Estimated by a model fitted to DFT

Cl on C's site next to interstitial Na in 4H-SiC was studied in ML-HSE06, where its binding energy (positive if they attract) (Cl_C(0) + Na_i(+1) → Cl_C–Na_i(+1)) equals 0.6 eV.
A complex of the nitrogen vacancy and a vacancy on the nitrogen site in wurtzite GaN was studied in ML-estimated HSE06, where its binding energy with the Fermi level at the valence band's top equals -1.73 eV.
Interstitial F next to a H_i interstitial in silicon was studied in ML-predicted HSE06, where its binding energy at E_F = the conduction band's bottom equals 0.89 eV.
Within ML-estimated HSE06, a complex of a Fe_Si substitution and a F_i interstitial in α-quartz SiO2 is found to have a defect-pair binding energy for Fe_Si(-1) + F_i(-1) → Fe_Si–F_i(-2) of -0.86 eV.